Learned estimates of DFT results (not simulated directly):

When orthorhombic AlNi2Zn2 [Cmmm] is calculated with ML-DFT (r2SCAN), the volume-specific absorption cross-section σ_abs/V of a small sphere in H₂O (700–1350 nm) is 5.64 μm²/μm³.

When tetragonal CaFe4Ni2 [I4/mmm] is calculated with ML-DFT (r2SCAN), the volume-specific absorption cross-section σ_abs/V of a small sphere in H₂O (700–1350 nm) is 5.12 μm²/μm³.

We ran ML-DFT (r2SCAN) on SrNi2 [Fd-3m] and found that its volume-specific absorption cross-section σ_abs/V of a small sphere in H₂O (700–1350 nm) is 5.25 μm²/μm³.

When tetragonal Cu2Pd9PtScZr [I4/mmm] is calculated with ML-DFT (r2SCAN), the volume-specific absorption cross-section σ_abs/V of a small sphere in H₂O (700–1350 nm) is 4.31 μm²/μm³.

When monoclinic In5Pd15ScSrZr2 [C2] is calculated with ML-DFT (r2SCAN), the volume-specific absorption cross-section σ_abs/V of a small sphere in H₂O (700–1350 nm) is 5.63 μm²/μm³.

When Pt4SnSi3 [Pm] is calculated with ML-DFT (r2SCAN), the volume-specific absorption cross-section σ_abs/V of a small sphere in H₂O (700–1350 nm) is 7.11 μm²/μm³.

When SrAgAuMg [R3m] is calculated with ML-DFT (r2SCAN), the volume-specific absorption cross-section σ_abs/V of a small sphere in H₂O (700–1350 nm) is 4.61 μm²/μm³.

We ran ML-DFT (r2SCAN) on monoclinic Ga5Gd4Ni2 [P2/m] and found that its volume-specific absorption cross-section σ_abs/V of a small sphere in H₂O (700–1350 nm) is 5.24 μm²/μm³.

We ran ML-DFT (r2SCAN) on orthorhombic CrNb2Y3 [Pmm2] and found that its volume-specific absorption cross-section σ_abs/V of a small sphere in H₂O (700–1350 nm) is 4.77 μm²/μm³.

When CaCoGaIn [Cmc21] is calculated with ML-DFT (r2SCAN), the volume-specific absorption cross-section σ_abs/V of a small sphere in H₂O (700–1350 nm) is 5.81 μm²/μm³.

We ran ML-DFT (r2SCAN) on cubic Be4GeZn [F-43m] and found that its volume-specific absorption cross-section σ_abs/V of a small sphere in H₂O (700–1350 nm) is 3.21 μm²/μm³.

We ran ML-DFT (r2SCAN) on tetragonal Au3Ba2GeIn4 [P-4m2] and found that its volume-specific absorption cross-section σ_abs/V of a small sphere in H₂O (700–1350 nm) is 5.05 μm²/μm³.